Estimates, from a fitted model

For each compound: ML-estimated Debye temperature [K]; ML-estimated thermal conductivity κ [W/(m K)]; ML-estimated Vickers hardness H_V [GPa]
monoclinic Bi2Rh3.5S1.5Se0.5 (space group C2/m, No. 12) = 200 2.26 3.4
Lu0.4Sc0.6MnGe = 350 2.84 6.0
Y2Ir2S7 = 310 5.1 5.9
LaTeBi = 200 10.9 1.8
Mn2Se2O7 = 350 2.00 3.3
Ni6Fe6C = 390 18.0 4.5
Mn3NiReO6 = 420 2.80 7.7
Sm2Co17N3 = 370 12.0 6.9
LuPt4Ir2 = 270 21.0 4.4
PtRu4Sb12 = 280 3.55 5.5
Mn0.95Zn0.05Bi = 160 8.1 1.3
YRu2 = 260 13.8 5.3
Sr5Mn2Si6 = 330 1.86 4.5
Ag10Se4Cl3 (space group Cmc21) = 140 0.251 0.47
KIn = 160 1.28 0.75
ZrNi2Hg = 260 17.6 4.4
Gd3Co2C6 = 400 8.3 9
VAs9 = 270 2.24 3.7
TiBi2 = 200 3.44 2.1
Ce0.01La0.99Sb2Cu0.97 (space group P4/nmm) = 230 16.4 2.5
cobalt digermanide = 400 33.5 6.7
cubic LaHg3Ru4O12 (space group Im-3, No. 204) = 350 2.06 9
Ho4MgAl3 = 260 8.0 3.2
Sr2MnSi2ClO7 = 430 2.02 5.7